crystal & space group & theory & result \\
\hline
Ba$_{3}$In$_{2}$O$_{6}$Y & P$\bar{3}$m1 & ML-r2SCAN & transverse sound velocity 2.49 km/s \\
MgH4La4O6 & I222 & ML-HSE06 & estimated band gap in the presence of spin-orbit coupling 4.10 eV \\
monoclinic SrCr8SnPtW & C2 & ML-r2SCAN & mean atomic volume 16.7 A^3/atom \\
Fe$_{5}$Ga$_{10}$Ru$_{5}$Ti$_{6}$ & R3m & ML-r2SCAN & ε$_{2}$ at 1.5 eV excluding the intraband (Drude) term 30.0 \\